## Be3Nb on amorphous ZrO2
ML-r2SCAN results
remark: a learned potential made the glass; this method failed a lab check
Φ_m,eff: 3.81 eV

## crystalline HfAlN2 on amorphous HfSiO4 with 4.5 O/nm² between them
ML-r2SCAN results
remark: a learned potential made the glass; this method failed a lab check
Φ_m,eff: 3.90 eV

## crystalline Ru3Hf on top of amorphous ZrO2, interfacial oxygen 2 nm⁻²
ML-r2SCAN results
remark: a learned potential made the glass; this method failed a lab check
Φ_m,eff: 4.14 eV

## crystalline TiOsC2 on amorphous HfO2 with 2 O/nm² between them
ML-r2SCAN results
remark: a learned potential made the glass; this method failed a lab check
Φ_m,eff: 5.01 eV